The following values are all machine-learning estimates of the named functional's results, rather than calculations or measurements. Some random noise has been added.

Note on Cu in an interstitial position complexed with Ta incorporated on the Ge sublattice (Cu_i–Ta_Ge) in zinc blende SiGe (ordered alloy): association energy (> 0 is attractive) for neutral defects with ML-predicted HSE06 is 1.01 eV.
For a complex of Be replacing Ge and In replacing Ge in zinc-blende Si0.5Ge0.5 (alloy with ordered site occupancy), the ML-predicted HSE06 binding energy E_b for neutral pair from neutral constituents (positive = bound) is 0.5 eV.
Question: For a beryllium–bromine defect pair (Be_{Ge}–Br_{Ge}) in germanium, what is the binding energy (positive if they attract) (between neutral defects) in ML-predicted HSE06? Answer: about 1.6 eV.
Estimated neutral-interstitial binding energy for an extra silver atom between lattice sites attached to the In3V complex in diamond-cubic Ge (Fd-3m) (ML-predicted HSE06): 2.1 eV.
The ML-predicted HSE06 pair binding energy (isolated defects minus complex) for neutral defects for a W_i-Al_i pair in diamond cubic elemental silicon (Fd-3m) is 1.50 eV.
Note on the Au-Fe pair (Au<sub>i</sub>–Fe<sub>Si</sub>) in zinc-blende SiGe (F-43m, chemically ordered alloy): E<sub>b</sub> (positive = bound) for neutral defects with ML-predicted HSE06 is about 2.2 eV.
Turning to the vacancy-dopant cluster MgBi2V in diamond-cubic Ge (Fd-3m), the ML-predicted HSE06 cluster binding energy (isolated neutral vacancy and dopants minus the neutral cluster) amounts to 5.1 eV.
ML-predicted HSE06 | the (Cu_Si + Cd_Si) complex in zinc blende SiGe (No. 216, modeled as an ordered alloy) | E_b for neutral pair from neutral constituents (positive = bound) | 0.9 eV
Based on ML-predicted HSE06, the sequential binding energy (energy with which the preformed neutral cluster holds one further neutral interstitial) for diamond-cubic germanium (Fd-3m, #227) containing the Cu_i defect attached to a vacant site bordered by two Mg in substitutional positions is estimated at about 1.7 eV.
The ML-predicted HSE06 result for the E<sub>b</sub> (neutral pair from neutral constituents, positive = bound) of a complex of a vanadium interstitial and substitutional arsenic in Ge is 0.7 eV.
According to ML-predicted HSE06, the complex binding energy (neutral defects, > 0 is attractive) for Ga_Ge-Na_i in zinc-blende SiGe (alloy in an ordered configuration) equals 1.61 eV.
Here the binding energy for neutral defects (energy cost of separating the pair) for a vanadium interstitial complexed with a vanadium interstitial in diamond cubic elemental silicon (Fd3̄m) is given by ML-predicted HSE06 as 1.2 eV.
